orthorhombic CaF2, Li_Ca, at the chemical potential limit most favorable to the defect by ML-r²SCAN with HSE06 band edges (remark: further charges may be stable) → defect formation enthalpy with the Fermi energy at midgap -1.74 eV
YRh2 on InGaP2(110) by ML-r²SCAN with HSE06 band edges (remark: this method failed a lab check) → n-type Schottky barrier height 0.72 eV